ML-r²SCAN, quasi-harmonic to first order gives PaBi9AsRh12 [P-4m2] a mean linear thermal expansion at 300 K by r2SCAN of 11 10⁻⁶/K.

ML-r²SCAN predicts that BaCu2O2 [I41/amd] has a mean linear thermal expansion at 300 K of 11 ppm/K.

ML-r²SCAN, quasi-harmonic to first order gives SmIrSb2 [P4/nmm] a mean linear thermal expansion at 300 K by r2SCAN of 12 10⁻⁶/K.

ML-r²SCAN+rVV10 predicts that Mn2Ag2Sb2S7 [R3m] has a mean linear thermal expansion at 300 K of 11 ppm/K.

ML-r²SCAN predicts that ordered Cd0.25Zn0.75Te [P-43m] has a mean linear thermal expansion at 300 K of 8 ppm/K.

ML-r²SCAN, quasi-harmonic to first order predicts that arsenopyrite-type FeAsSe has a mean linear thermal expansion at 300 K by r2SCAN of 8 10⁻⁶/K.

ML-r²SCAN, quasi-harmonic to first order gives Pd16Sn3 [C2/c] a mean linear thermal expansion at 300 K by r2SCAN of 13 10⁻⁶/K.

ML-r²SCAN predicts that TaGa3 [P4_2/mnm] has a mean linear thermal expansion at 300 K of 10 ppm/K.

ML-r²SCAN, quasi-harmonic to first order predicts that Sc3Pt6Pb6I2Cl4 [C2/m] has a mean linear thermal expansion at 300 K by r2SCAN of 17 10⁻⁶/K.

ML-r²SCAN, quasi-harmonic to first order predicts that SrGd2O4 [Pnma] has a mean linear thermal expansion at 300 K by r2SCAN of 11 10⁻⁶/K.

ML-r²SCAN predicts that Y9Ga3As12S8N4 [P2_12_12_1] has a mean linear thermal expansion at 300 K of 10 ppm/K.

ML-r²SCAN, quasi-harmonic to first order predicts that ordered Sr0.5Ca0.5LaOF3 [P-1] has a mean linear thermal expansion at 300 K by r2SCAN of 16 10⁻⁶/K.

ML-r²SCAN, quasi-harmonic to first order predicts that RbSc2AsSe2O11 [P-1] has a mean linear thermal expansion at 300 K by r2SCAN of 11 10⁻⁶/K.

ML-r²SCAN, quasi-harmonic to first order predicts that Na4UTiSn2O11 [P2_1] has a mean linear thermal expansion at 300 K by r2SCAN of 12 10⁻⁶/K.

ML-r²SCAN gives MnN2F2 [C2/m] a mean linear thermal expansion at 300 K of 24 ppm/K.

ML-r²SCAN, quasi-harmonic to first order predicts that YSbO4 [I4_1/a] has a mean linear thermal expansion at 300 K by r2SCAN of 7 10⁻⁶/K.

ML-r²SCAN+rVV10, quasi-harmonic to first order gives TiBiTe [Immm] a mean linear thermal expansion at 300 K by r2SCAN of 13 10⁻⁶/K.

ML-r²SCAN predicts that La8Te [P-62m] has a mean linear thermal expansion at 300 K of 13 ppm/K.

ML-r²SCAN, quasi-harmonic to first order gives Ta3Ti3C [P2] a mean linear thermal expansion at 300 K by r2SCAN of 6 10⁻⁶/K.

ML-r²SCAN gives AlSi3 [Immm] a mean linear thermal expansion at 300 K of 8 ppm/K.

ML-r²SCAN, quasi-harmonic to first order gives Y2AsCu3Zr4 [I4/mmm] a mean linear thermal expansion at 300 K by r2SCAN of 10 10⁻⁶/K.

ML-r²SCAN gives hafnium carbide [P-62m] a mean linear thermal expansion at 300 K of 5 ppm/K.

ML-r²SCAN, quasi-harmonic to first order predicts that Zr5ThSn3 [P6_3/mcm] has a mean linear thermal expansion at 300 K by r2SCAN of 9 10⁻⁶/K.

ML-r²SCAN, quasi-harmonic to first order predicts that La7ZrMo4N16 [P-1] has a mean linear thermal expansion at 300 K by r2SCAN of 7 10⁻⁶/K.